Ir(111)/monolayer SnSe$_2$ by ML-r2SCAN+rVV10 → unrelaxed work of separation 2.80 J/m²
FeAgAsAu$_7$S [P2$_1$/m, monoclinic] by ML-r2SCAN → plasma frequency 3.17 eV
BiNbO4 [P2/c] by ML-r2SCAN → hole mass 0.96 m_e
Al$_2$HfSe$_5$ [C2/m, monoclinic], Hf vacancy by ML-r2SCAN+rVV10 with HSE06 band edges (remark: further charges may be stable) → transition level above valence band (0/-1) 0.59 eV